ML estimates (not first-principles results).

Within ML-r2SCAN+U, Sr2Mn6CrTeO12 (Pnma) (at 300 K) is found to have a specific-heat-weighted anharmonic phonon linewidth in percent of frequency of 3.49.
Within ML-r2SCAN+rVV10 shifted to the HSE06 gap, Rb3Tl3Sb2Br3Cl15 (R-3, rhombohedral) is found to have a refractive index n in the crystallographic c direction at λ = 589 nm of 2.08.
Within ML-DFT-r2SCAN, the rhodium antimonide Rh8Sb5 (P21/m, monoclinic) is found to have a (ρλ)_max (worst transport axis) of 42.7 ×10⁻¹⁶ Ω m².
Within ML-DFT-r2SCAN, V5Cr4Ni (P4/mmm) is found to have a second-order elastic constant C44 of 45.3 GPa.
the potassium lithium beryllium chloride K3LiBeCl6 (R-3c, rhombohedral) was studied in ML-r2SCAN+U+rVV10, where its bulk modulus of elasticity equals 22 GPa.
the chromium nickel carbide CrNiC (P21/m, monoclinic) was studied in ML-DFT-r2SCAN, where its unsigned degree of spin polarisation at EF equals 0.2 %.
the cesium gold zirconium selenide Cs2Au2ZrSe4 (C2/m, monoclinic) was studied in ML-DFT-r2SCAN, where its predicted SOC-corrected minimum direct gap equals 0.67 eV.
Within ML-DFT-r2SCAN, intermetallic CrCu3 (R-3m, rhombohedral) is found to have a bulk modulus of elasticity of 142 GPa.